Q: What does ML-r²SCAN give for CsKNa2Zn2H8 [No. 195]?
A: The mean electron effective mass is 0.83 electron masses.

Q: What does ML-r²SCAN+rVV10 give for Rb3Pu3C2Se3S [No. 14]?
A: The mean electron effective mass is 10.1 electron masses.

Q: What does ML-r²SCAN+U give for CrNi6Bi2O12 [No. 8]?
A: The mean electron effective mass is 4.1 electron masses.

Q: What does ML-r²SCAN+rVV10 give for NaYZrO4 [P21/c]?
A: The mean electron effective mass is 1.01 electron masses.

Q: What does ML-r²SCAN+rVV10, without spin-orbit coupling, over all directions give for Zr2P4O11F6 [C2/m]?
A: The mean electron effective mass is 5.1 electron masses.

Q: What does ML-r²SCAN give for ordered AgTe0.5Se1.5 [No. 9]?
A: The mean electron effective mass is 0.49 electron masses.

Q: What does ML-r²SCAN+rVV10 give for TeGeF6 [No. 13]?
A: The mean electron effective mass is 1.70 electron masses.

Task: estimate the ML-r²SCAN result for Li9Ag3Ge4Te14 [No. 14].
Answer: mean electron effective mass 0.78 electron masses

Q: What does ML-r²SCAN give for Rb2LiIrF6 [No. 225]?
A: The mean electron effective mass is 2.8 electron masses.

Q: What does ML-r²SCAN give for Zn3Ag2H12 [No. 164]?
A: The mean electron effective mass is 0.48 electron masses.

Task: estimate the ML-r²SCAN+rVV10 result for Tl3Y2BiSe6 [No. 12].
Answer: mean electron effective mass 0.29 electron masses

Q: What does ML-r²SCAN+rVV10 give for Cs4Be2SnGeTe8 [F222]?
A: The mean electron effective mass is 0.69 electron masses.